# Properties predicted by machine learning for known or invented materials

Calculations on a-Al$_2$O$_3$ with a crystalline MoTiC$_2$ metal gate with ML-DFT (r2SCAN) (remark: a learned potential made the glass) yield a unrelaxed work of separation of 0.9 J/m². Calculations on Ga$_{0.13}$Ge$_{0.27}$Te$_{0.16}$Se$_{0.44}$ glass with ML-r2SCAN+D3 (remark: a learned potential made the glass) yield an estimated gap without tail states of 1.4 eV. Calculations on BiGaO$_3$/KSbO$_3$ grown on SrSnO$_3$(001) with an ML model of a dielectric-dependent hybrid with spin–orbit coupling (remark: this method failed a lab check) yield an electron barrier from the first layer into the second of -2.6 eV. Calculations on a TaAs$_2$(20$\bar{1}$)/BaMg$_2$As$_2$(10$\bar{1}$1) stack with ML-r2SCAN+rVV10 (remark: this method failed a lab check) yield a work of separation of 0.8 J/m².